Compound & Functional & Remark & Result \\
\hline
In0.0625Ga0.9375Sb/In0.125Al0.0625Ga0.8125Sb on InP(001) & ML-HSE06 with spin–orbit coupling & this method failed a lab check & barrier height for electrons going from In$_{0.0625}$Ga$_{0.9375}$Sb to In$_{0.125}$Al$_{0.0625}$Ga$_{0.8125}$Sb -0.01 eV \\
Si$_{1-x}$Ge$_{x}$ (x = 0.5625)/Si$_{1-x}$Ge$_{x}$ (x = 0.96875) grown on InP(001) & ML-HSE06 with spin–orbit coupling & this method failed a lab check & barrier height for electrons going from Si$_{0.4375}$Ge$_{0.5625}$ to Si$_{0.03125}$Ge$_{0.96875}$ 0.12 eV \\
Al$_{0.1875}$Ga$_{0.8125}$As$_{0.8125}$P$_{0.1875}$/Al$_{x}$Ga$_{1-x}$As (x = 0.0625) grown on GaAs(001) & ML-HSE06 with spin–orbit coupling & this method failed a lab check & barrier height for electrons going from Al$_{0.1875}$Ga$_{0.8125}$As$_{0.8125}$P$_{0.1875}$ to Al$_{0.0625}$Ga$_{0.9375}$As -0.19 eV \\
In0.875Ga0.125As/In0.3125Ga0.6875Sb on InP(001) & ML-HSE06 with spin–orbit coupling & this method failed a lab check & barrier height for electrons going from In$_{0.875}$Ga$_{0.125}$As to In$_{0.3125}$Ga$_{0.6875}$Sb 0.84 eV \\
Si$_{1-x}$Sn$_{x}$ (x = 0.0625)/Ge grown on Ge(110) & ML-HSE06 with spin–orbit coupling & this method failed a lab check & barrier height for electrons going from Si$_{0.9375}$Sn$_{0.0625}$ to Ge 0.38 eV \\
Si$_{1-x}$Sn$_{x}$ (x = 0.3125)/In$_{x}$Ga$_{1-x}$As (x = 0.75) grown on Si$_{0.78125}$Ge$_{0.21875}$(001) & ML-HSE06 with spin–orbit coupling & this method failed a lab check & barrier height for electrons going from Si$_{0.6875}$Sn$_{0.3125}$ to In$_{0.75}$Ga$_{0.25}$As -0.22 eV \\
In0.125Ga0.875As/In0.625Al0.375P on GaAs(110) & ML-HSE06 with spin–orbit coupling & this method failed a lab check & barrier height for electrons going from In$_{0.125}$Ga$_{0.875}$As to In$_{0.625}$Al$_{0.375}$P 0.30 eV \\
In$_{x}$Al$_{1-x}$As (x = 0.8125)/In$_{0.625}$Al$_{0.375}$As$_{0.6875}$Sb$_{0.3125}$ grown on In$_{0.875}$Al$_{0.125}$As(001) & ML-HSE06 with spin–orbit coupling & this method failed a lab check & barrier height for electrons going from In$_{0.8125}$Al$_{0.1875}$As to In$_{0.625}$Al$_{0.375}$As$_{0.6875}$Sb$_{0.3125}$ 0.35 eV \\
In$_{x}$Ga$_{1-x}$As (x = 0.8125)/In$_{0.75}$Al$_{0.25}$As$_{0.875}$Sb$_{0.125}$ grown on In$_{0.5}$Al$_{0.5}$As(001) & ML-HSE06 with spin–orbit coupling & this method failed a lab check & barrier height for electrons going from In$_{0.8125}$Ga$_{0.1875}$As to In$_{0.75}$Al$_{0.25}$As$_{0.875}$Sb$_{0.125}$ 0.31 eV \\
AlAs$_{1-x}$Sb$_{x}$ (x = 0.4375)/Zn$_{0.5625}$Cd$_{0.4375}$S$_{0.3125}$Se$_{0.6875}$ grown on GaAs(001) & ML-HSE06 with spin–orbit coupling & this method failed a lab check & barrier height for electrons going from AlAs$_{0.5625}$Sb$_{0.4375}$ to Zn$_{0.5625}$Cd$_{0.4375}$S$_{0.3125}$Se$_{0.6875}$ -0.47 eV \\
AlAs0.75P0.25/Al0.5Ga0.5As on GaAs(001) & ML-HSE06 with spin–orbit coupling & this method failed a lab check & barrier height for electrons going from AlAs$_{0.75}$P$_{0.25}$ to Al$_{0.5}$Ga$_{0.5}$As 0.39 eV \\
GaAs0.8125P0.1875/AlAs0.5P0.5 on GaAs(110) & ML-HSE06 with spin–orbit coupling & this method failed a lab check & barrier height for electrons going from GaAs$_{0.8125}$P$_{0.1875}$ to AlAs$_{0.5}$P$_{0.5}$ -0.12 eV \\